Machine-learning estimates, not calculations

With estimated r2SCAN+rVV10, we obtain for a P6$_{4}$22 TaSi$_{2}$(0001)/Fm$\bar{3}$m PbS(100) stack (remark: this method failed a lab check: work of separation) an ideal work of separation (W$_{sep}$) of 1.48 J m⁻².
Calculations on a P6$_{3}$/mmc Mg(0001)/F$\bar{4}$3m GaP(110) stack with estimated r2SCAN+rVV10 (remark: this method failed a lab check: work of separation) yield an ideal work of separation (W$_{sep}$) of 1.19 J m⁻².
Calculations on a R$\bar{3}$m NaHF$_{2}$(01$\bar{1}$2)/P3$_{2}$21 SiO$_{2}$(10$\bar{1}$0) stack with estimated r2SCAN+rVV10 yield an ideal work of separation (W$_{sep}$) of 2.55 J m⁻².
With estimated r2SCAN+rVV10, we obtain for a R$\bar{3}$m B(10$\bar{1}$1)/P6$_{3}$/mmc WSe$_{2}$(0001) stack an ideal work of separation (W$_{sep}$) of 0.7 J m⁻².
With estimated r2SCAN+rVV10, we obtain for a Pbcn V$_{2}$C(110)/Fm$\bar{3}$m BaF$_{2}$(110) stack (remark: this method failed a lab check: work of separation) an ideal work of separation (W$_{sep}$) of 1.28 J m⁻².
With estimated r2SCAN+rVV10, we obtain for P4/mmm TiAl(101) on Fm-3m HoAs(100) an ideal work of separation (W$_{sep}$) of 1.79 J m⁻².
With estimated r2SCAN+rVV10, we obtain for P-3m1 HfTe2(0001) on Pnma Pt3Ge2(100) an ideal work of separation (W$_{sep}$) of 1.17 J m⁻².
Calculations on P63/mmc Cd(0001) on I4/mmm TiH2(101) with estimated r2SCAN+rVV10 yield an ideal work of separation (W$_{sep}$) of 1.2 J m⁻².
With estimated r2SCAN+rVV10, we obtain for a P6$_{3}$/mmc Cd(0001)/R$\bar{3}$m Sb$_{2}$Te$_{3}$(0001) stack (remark: this method failed a lab check: work of separation) an ideal work of separation (W$_{sep}$) of 0.44 J m⁻².
Calculations on a P2$_{1}$3 CoSi(100)/Pm$\bar{3}$m Fe$_{4}$N(100) stack with estimated r2SCAN+rVV10 yield an ideal work of separation (W$_{sep}$) of 4.25 J m⁻².
With estimated r2SCAN+rVV10, we obtain for Fd-3m ZrW2(100) on Cmcm CaAg(001) an ideal work of separation (W$_{sep}$) of 2.51 J m⁻².
Calculations on a Fm$\bar{3}$m Ni(100)/Im$\bar{3}$m Cr(100) stack with estimated r2SCAN+rVV10 yield an ideal work of separation (W$_{sep}$) of 4.11 J m⁻².
With estimated r2SCAN+rVV10, we obtain for an I4/mmm Y$_{2}$BiO$_{2}$(001)/Pnma La$_{2}$TiO$_{5}$(100) stack (remark: this method failed a lab check: work of separation) an ideal work of separation (W$_{sep}$) of 1.85 J m⁻².
With estimated r2SCAN+rVV10, we obtain for a Pm$\bar{3}$m Ni$_{3}$Ge(110)/Fm$\bar{3}$m SrF$_{2}$(111) stack (remark: this method failed a lab check: work of separation) an ideal work of separation (W$_{sep}$) of 0.94 J m⁻².
With estimated r2SCAN+rVV10, we obtain for P4/mmm CuAu(001) on I41/a BaWO4(101) (remark: this method failed a lab check: work of separation) an ideal work of separation (W$_{sep}$) of 0.68 J m⁻².
With estimated r2SCAN+rVV10, we obtain for TiAl(101) on OsO2(101) (rutile structure) (remark: this method has passed no lab check, and failed one on pairs that react) a separation work of 4.78 J m⁻².
With estimated r2SCAN+rVV10, we obtain for a C2/m Hf$_{2}$Te(001)/Fddd TiGe$_{2}$(111) stack an ideal work of separation (W$_{sep}$) of 1.3 J m⁻².
With estimated r2SCAN+rVV10, we obtain for a P6$_{3}$/mmc Ru(10$\bar{1}$1)/Cmcm ScGe$_{2}$(010) stack an ideal work of separation (W$_{sep}$) of 4.47 J m⁻².
With estimated r2SCAN+rVV10, we obtain for a R$\bar{3}$m PtCoO$_{2}$(11$\bar{2}$0)/P6$_{3}$/mmc Co(10$\bar{1}$0) stack an ideal work of separation (W$_{sep}$) of 2.89 J m⁻².
Calculations on a P2$_{1}$/m Nb$_{2}$Se$_{3}$(10$\bar{1}$)/Fd$\bar{3}$m ScNi$_{2}$(100) stack with estimated r2SCAN+rVV10 yield an ideal work of separation (W$_{sep}$) of 1.88 J m⁻².
Calculations on a P4/nmm InBi(001)/P$\bar{3}$m1 NiTe$_{2}$(0001) stack with estimated r2SCAN+rVV10 yield an ideal work of separation (W$_{sep}$) of 0.41 J m⁻².
Calculations on R-3m TlBiTe2(10-14) on R-3c TeO3(10-11) with estimated r2SCAN+rVV10 yield an ideal work of separation (W$_{sep}$) of 1.37 J m⁻².
With estimated r2SCAN+rVV10, we obtain for a R$\bar{3}$m GaGeTe(0001)/P4$_{1}$2$_{1}$2 SiO$_{2}$(001) stack an ideal work of separation (W$_{sep}$) of 0.57 J m⁻².
Calculations on an Amm2 KNbO$_{3}$(100)/F$\bar{4}$3m ZnSe(100) stack with estimated r2SCAN+rVV10 yield an ideal work of separation (W$_{sep}$) of 0.68 J m⁻².
With estimated r2SCAN+rVV10, we obtain for a P6/mmm LaGa$_{2}$(0001)/P6$_{3}$/mmc BN(0001) stack (remark: this method failed a lab check: work of separation) an ideal work of separation (W$_{sep}$) of 0.61 J m⁻².
Calculations on an I4/mmm La$_{2}$O$_{2}$Te(101)/R$\bar{3}$m RbYS$_{2}$(11$\bar{2}$0) stack with estimated r2SCAN+rVV10 yield an ideal work of separation (W$_{sep}$) of 0.84 J m⁻².
Calculations on a P6$_{3}$/m Nb$_{3}$S$_{4}$(10$\bar{1}$0)/Cmcm ScGe$_{2}$(021) stack with estimated r2SCAN+rVV10 yield an ideal work of separation (W$_{sep}$) of 1.73 J m⁻².
Calculations on a F$\bar{4}$3m AlAs(110)/P2$_{1}$/c La$_{2}$Si$_{2}$O$_{7}$(011) stack with estimated r2SCAN+rVV10 yield an ideal work of separation (W$_{sep}$) of 0.99 J m⁻².
With estimated r2SCAN+rVV10, we obtain for a P4$_{1}$2$_{1}$2 Ti$_{5}$Si$_{4}$(001)/Pm$\bar{3}$m BaZrO$_{3}$(100) stack (remark: this method failed a lab check: work of separation) an ideal work of separation (W$_{sep}$) of 1.93 J m⁻².
Calculations on a P6$_{3}$/mmc Ti$_{3}$Al(10$\bar{1}$0)/P4$_{2}$/mnm MnF$_{2}$(110) stack with estimated r2SCAN+rVV10 (remark: this method failed a lab check: work of separation) yield an ideal work of separation (W$_{sep}$) of 2.41 J m⁻².
With estimated r2SCAN+rVV10, we obtain for the orthorhombic LaCrO3(001)/orthorhombic YAlO3(001) interface an ideal work of separation (W$_{sep}$) of 3.51 J m⁻².
With estimated r2SCAN+rVV10, we obtain for a Fd$\bar{3}$m YRh$_{2}$(110)/Fm$\bar{3}$m Pb(111) stack an ideal work of separation (W$_{sep}$) of 2.44 J m⁻².